Machine-learning estimates for possibly hypothetical materials (not simulated directly).

Fe2Cr3 (space group R-3m) was studied in ML-r²SCAN, where its maximum magnetic moment on an individual atom equals 2.99 μB.

Within ML-r²SCAN+U, CuMnCrS4 (space group P4_122) is found to have a maximum magnetic moment on an individual atom of 3.30 μB.

Nd2CaMnO6 (space group P21/c) was studied in ML-r²SCAN (remark: 4f moments left out), where its maximum magnetic moment on an individual atom equals 2.53 μB.

Within ML-r²SCAN, La2V6Ru3Pt3 (space group P4/nmm) is found to have a maximum magnetic moment on an individual atom of 1.01 μB.

Within ML-r²SCAN, TaCrIn2 (space group Immm) is found to have a maximum magnetic moment on an individual atom of 3.19 μB.

Ba7SrCo16As16 (space group Pm) was studied in ML-r²SCAN, where its maximum magnetic moment on an individual atom equals 1.26 μB.

Within ML-r²SCAN+U, NiTe2O5 (space group P1) is found to have a maximum magnetic moment on an individual atom of 1.68 μB.

Within ML-r²SCAN, IrRuSi2 (space group R3) is found to have a maximum magnetic moment on an individual atom of 0.301 μB.

Cr2TiOS4 (space group R3m) was studied in ML-r²SCAN+rVV10, where its maximum magnetic moment on an individual atom equals 2.65 μB.

Lu2VSi (space group P2_1/m) was studied in ML-r²SCAN, where its maximum magnetic moment on an individual atom equals 2.09 μB.

Within ML-r²SCAN, CCrH3 (space group Cmcm) is found to have a maximum magnetic moment on an individual atom of 2.49 μB.

Within ML-r²SCAN, Cu2AuUO4 (space group I4/mmm) is found to have a maximum magnetic moment on an individual atom of 0.61 μB.

Within ML-r²SCAN, Sc3Ru4Al (space group I4/mmm) is found to have a maximum magnetic moment on an individual atom of 0.345 μB.

Within ML-r²SCAN, Mg3Mn4ScTc8O24 (space group R-3) is found to have a maximum magnetic moment on an individual atom of 4.0 μB.

Mn2Fe3Ni3 (space group R-3m) was studied in ML-r²SCAN, where its maximum magnetic moment on an individual atom equals 3.54 μB.

ScMoO3 (space group R3c) was studied in ML-r²SCAN+U, where its maximum magnetic moment on an individual atom equals 1.74 μB.

Within ML-r²SCAN+rVV10, KNi4O5 (space group Immm) is found to have a maximum magnetic moment on an individual atom of 1.47 μB.

Within ML-r²SCAN, CoF2 (space group P2_1/c) is found to have a maximum magnetic moment on an individual atom of 2.55 μB.

Within ML-r²SCAN, Mn13Fe3 (space group Amm2) is found to have a maximum magnetic moment on an individual atom of 3.79 μB.

CoAs2S4 (space group P2_1/c) was studied in ML-r²SCAN+U+rVV10, where its maximum magnetic moment on an individual atom equals 2.25 μB.

MnCoSn (space group Cmcm) was studied in ML-r²SCAN, where its maximum magnetic moment on an individual atom equals 3.72 μB.

BaNi9Ga2 (space group P4/mmm) was studied in ML-r²SCAN, where its maximum magnetic moment on an individual atom equals 0.57 μB.

Within ML-r²SCAN, PuIrPd2 (space group Immm) is found to have a maximum magnetic moment on an individual atom of 4.6 μB.

RbMn2FeO6 (space group C2/m) was studied in ML-r²SCAN+U, where its maximum magnetic moment on an individual atom equals 3.81 μB.